Surrogate-model predictions

Task: estimate the ML-predicted HSE06 result for Cd on Ga's site next to Ni on Ga's site in wurtzite GaN (P63mc).
Answer: binding energy of the complex formed via Cd_Ga(-1) + Ni_Ga(-1) → Cd_Ga–Ni_Ga(-2) -0.38 eV

Q: What does estimated HSE06 give for a nearest-neighbor pair of titanium at a silicon site and germanium replacing a carbon atom in 4H-SiC (P63mc)?
A: The pair binding energy for a Fermi level at the conduction band's bottom is 0.26 eV.

Task: estimate the ML-predicted HSE06 result for the nearest-neighbour pair of one Mg atom in place of a host Ca atom and substitutional Ag on the Ca site in CaF2 (Fm-3m).
Answer: pair binding energy (Ag_Ca(+1) + Mg_Ca(0) → Ag_Ca–Mg_Ca(+1)) 0.39 eV

Q: What does surrogate HSE06 give for Si on La's site next to interstitial Cr in hexagonal La2O3?
A: The energy released by the reaction Si_La(+1) + Cr_i(+6) → Si_La–Cr_i(+7) is 0.71 eV.

Task: estimate the surrogate HSE06 result for a complex of substitutional La on the Zn sublattice and substitutional Mg on the Zn sublattice in wurtzite ZnO (P63mc).
Answer: binding energy (positive if they attract) (La_Zn(+1) + Mg_Zn(0) → La_Zn–Mg_Zn(+1)) 0.02 eV

Q: What does ML-predicted HSE06 give for the Ni_Al-Mn_i complex in theta-Al2O3?
A: The binding energy (positive if they attract) (Fermi level at the conduction band's bottom) is 0.75 eV.

Q: What does surrogate HSE06 give for an extra Fe atom between lattice sites and substitutional W on the In site side by side in bixbyite In2O3 (Ia-3)?
A: The binding energy when E_F lies at the conduction band's bottom is 0.28 eV.

Task: estimate the ML-predicted HSE06 result for one Te atom in place of a host Ge atom in the first coordination shell of the F interstitial in diamond-cubic Ge (Fd-3m).
Answer: binding energy with pair and constituents neutral 1.54 eV